Neural-network predictions (not simulated directly):

compound & space group & case & theory & remark & result \\
\hline
Y4RuCu3 & #123 & Cu/Ru site exchange, charge: 0 & ML-DFT-r2SCAN & - & swap energy ΔE_swap for two nearby atoms 0.03 eV \\
ordered Ba0.5Ca0.5ZnF4 & #82 & - & ML-DFT-r2SCAN & - & valence-band hole effective mass 8.0 m_e \\
Gd2NpN4 & #55 & - & ML-DFT-r2SCAN & - & average electron effective mass 1.51 m_e \\
CaMo2Mn & #62 & neutral Mn vacancy, under manganese-rich conditions & ML-DFT-r2SCAN & - & E_f 1.69 eV \\
amorphous 56SiO2–25MgO–19TiO2 (mol%) & - & - & ML-DFT-r2SCAN & a learned potential made the glass & E_form -2.96 eV per atom \\
Mo(111)/1L α-In2Se3 (octahedral In down) & - & - & ML-r²SCAN+rVV10 with HSE06 band edges & this method failed a lab check & n-type SBH -0.11 eV \\
Hf6AgBi2S8 & #58 & (010) surface & ML-RPBE & - & RPBE adsorption energy of O -0.20 eV \\
a-Ta0.75La0.25O0.9N0.9 & - & - & ML-r²SCAN+rVV10 & a learned potential made the glass & E_form -2.34 eV per atom \\
NbV3Se4S4 & C2/c & - & ML-r²SCAN+rVV10 & without LO-TO splitting & ω_max(Γ) 412 cm^-1 \\
YSb on diamond(001) & - & - & ML-DFT-r2SCAN & - & interfacial energy σ 4.45 J/m² \\
CaCo2Ge2 & #139 & (001) surface & ML-DFT-r2SCAN & - & E_ads(S) from r2SCAN -2.05 eV \\
Na2ScIO6 & #148 & - & ML-DFT-r2SCAN & - & bulk modulus B0 116 GPa \\
SrO(100) grown on GaInSe2(101) (I-42d), fit 2 & - & - & ML-r²SCAN+rVV10 & this method failed a lab check & work of interfacial separation 0.60 J/m² \\
a-Sr0.76Si0.22Ta0.02O0.956N0.196 & - & - & an ML model of a learned potential & - & mass density 4.23 g/cm3 \\
Ca3HfZr2N6 & #12 & Nb atom occupying a Hf lattice site & ML-DFT-HSE06 & further charges may be stable & trap level Et − Ev (1+/0) 1.43 eV \\
Sb2Te2Se(0001)/BiO2(100) junction & - & - & ML-r²SCAN+rVV10 with HSE06 band edges & - & Ev(Sb2Te2Se) - Ev(BiO2) 1.52 eV \\
Na2LiPaGeSb2As2 & P3 & - & ML-r²SCAN+rVV10 & - & valence-band hole effective mass 0.78 m_e \\
Nd2SnS5 & Pbam & - & ML-r²SCAN+rVV10 & - & average electron effective mass 0.218 m_e \\
rock-salt KH & - & Tm atom occupying a K lattice site & ML-DFT-HSE06 & further charges may be stable; 4f levels left out & trap level Et − Ev (1+/0) 3.76 eV \\
AgSc5Se4S4 & #111 & - & ML-DFT-r2SCAN & - & average electron effective mass 0.79 m_e \\
Ca3MgRu2PtO12 & #12 & - & ML-DFT-r2SCAN & without LO-TO splitting & ω_max(Γ) 754 cm^-1 \\
ZrTi2Al4 & #139 & - & ML-r²SCAN, quasi-harmonic to first order & - & mean linear thermal expansion coefficient at room temperature from r2SCAN 9.1 10⁻⁶/K \\
ordered K1.5Na0.5AlCu3Si4 & #164 & Cu/Si site exchange, charge: 0 & ML-DFT-r2SCAN & - & swap energy ΔE_swap for two nearby atoms 0.72 eV \\
Hg0.4375Zn0.5625Te/Hg0.5625Mg0.4375Te on MgSe0.375Te0.625(001) & - & - & ML-HSE06 + spin-orbit coupling & this method failed a lab check & Ec(Hg0.5625Mg0.4375Te) - Ec(Hg0.4375Zn0.5625Te) -0.03 eV \\
Ti6MnSb2 & #189 & - & ML-DFT-r2SCAN & - & bulk modulus B0 111 GPa \\
CaInNi & #12 & - & ML-DFT-r2SCAN & - & shear modulus μ 27.8 GPa \\
CaTiO3(001)–Pb(001) interface & - & - & ML-r²SCAN+rVV10 & this method failed a lab check & work of separation (WoS) 0.45 J/m² \\
CaB2Se6 & #64 & Sb atom occupying a Se lattice site & ML-r²SCAN+rVV10 with HSE06 band edges & further charges may be stable & trap level Et − Ev (1+/0) 0.85 eV \\
Ga0.8Al0.2O1.5 gate dielectric on 1L MoS2 & - & - & ML-r²SCAN with hybrid band edges & a learned potential made the glass; this method failed a lab check & conduction band offset (barrier for electrons) 0.47 eV \\
NbAs & P4/nmm & - & ML-DFT-r2SCAN & - & bulk modulus B0 134 GPa \\
La2PdAg3 & Pmm2 & (001) surface & ML-RPBE & - & RPBE adsorption energy of N -0.95 eV \\
Fm-3m Pt(111) on I-42d AgAlTe2(101), fit 2 & - & - & ML-r²SCAN+rVV10 & this method failed a lab check & work of interfacial separation 2.06 J/m² \\